Au1 Cs2 H2 in I4/mmm, No. 139, (0 0 1) slab; ML-r2SCAN+rVV10; γ_surf 0.17 J/m2
amorphous SiO2/HfO2 with an oxide layer of 75% Ta and 25% U; ML-r2SCAN (remark: a learned potential made the glass; this method failed a lab check; the HfO2 is largely crystalline); Vt shift -0.274 V
Gd2 Hg1 O4 in C2/m, No. 12; ML-r2SCAN+U+rVV10; shear modulus 46.3 GPa
Y3Au7Al4 in I4mm; ML-r2SCAN; formation energy from the elements -0.75 eV per atom
Fe1 Li1 N6 Se2 in I-42d, No. 122; ML-r2SCAN+U; effective mass of a hole (m*h) 4.1 m₀
Ca1 Cu2 Na1 O4 in I4/mmm, No. 139; ML-r2SCAN; shear modulus 69 GPa
B3 Cu8 In6 Ir6 Si1 in P1, No. 1; ML-PBEsol; formation energy from the elements -0.17 eV per atom
Mg2Ge2O5 in P-3; ML-r2SCANh; high-frequency dielectric constant 3.21
MgMo2N3 in P63/mmc, neutral N vacancy, N-rich; ML-r2SCAN; ΔEf 1.79 eV
Hf3 N1 in I4/mmm, No. 139; ML-r2SCAN; incompressibility 158 GPa
SiS2 in I-42d, N on S's site; ML-r2SCAN with HSE06 band edges (remark: further charges may be stable); E(+/0) - E_VBM 0.35 eV
Ca1 La24 O48 Ti7 in Cm, No. 8; ML-HSE06; formation energy from the elements -3.45 eV per atom
bilayer CrAsSe3; ML-r2SCAN+rVV10 (remark: this method failed a lab check); interfacial work of separation 0.307 J/m2
Cu3Ga on amorphous HfO2; ML-r2SCAN (remark: a learned potential made the glass); unrelaxed work of separation 0.99 J/m2
monolayer WSi2N4/RuO2(110); ML-r2SCAN+rVV10 with HSE06 band edges (remark: this method failed a lab check); φBn 2.06 eV
Ag3 Ir1 Mg4 in P4/mmm, No. 123; ML-r2SCAN; incompressibility 84 GPa